Estimates, from a fitted model

ML-estimated Young's modulus [GPa]
cubic titanium zirconium carbide (Ti0.95Zr0.05C) (space group #225), 450
niobium tantalum carbide (Nb0.3Ta1.7C0.985), 350
intermetallic MoPd4, 217
Ti0.5V0.5C, 481
S3Sb, 31.1
intermetallic ScPt2, 227
cubic intermetallic TiCuNi (space group #225), 165
vanadium rhodium phosphide (VRhP), 256